Surrogate-model predictions for materials that may not exist (not first-principles results)

When Zn5Ag2Cu [I4/mmm] is calculated with ML-r²SCAN, the maximum plasma energy ħω_p is 8.86 eV.

When InY6S4 [Cmcm] is calculated with ML-r²SCAN, the maximum plasma energy ħω_p is 2.67 eV.